Neural-network predictions for possibly hypothetical materials (not first-principles results)

Au₄Pd₃CaY₂ (P4̄m2, No. 115) was studied in ML-r2SCAN+rVV10, where its resistivity–mean free path product along the best axis equals 16.1 ×10⁻¹⁶ Ω m².
RhNi₂Sb (Cmcm, No. 63) was studied in ML-DFT (r2SCAN), where its resistivity–mean free path product along the best axis equals 9.8 ×10⁻¹⁶ Ω m².
Al₂Cr₃Ge₄ (Pnma, No. 62) was studied in ML-DFT (r2SCAN), where its resistivity–mean free path product along the best axis equals 30.7 ×10⁻¹⁶ Ω m².
Within ML-DFT (r2SCAN), Zn₂NiSr (R3̄m, No. 166) is found to have a resistivity–mean free path product along the best axis of 9.9 ×10⁻¹⁶ Ω m².